{"compound": "amorphous S57Sr43 oxynitride with 35% N", "method": "ML-r2SCAN with HSE06's shift", "remark": "a learned potential made the glass; this method failed a lab check", "estimated Tauc gap energy E_T [eV]": 4.6}